formula & symmetry & case & functional & work function [eV] \\
\hline
tetragonal NiW4 (501) & I4/m & - & ML-r²SCAN & 4.44 \\
SrYIn2 & Pmmn & (001) surface & ML-GGA-PBEsol & 2.38 \\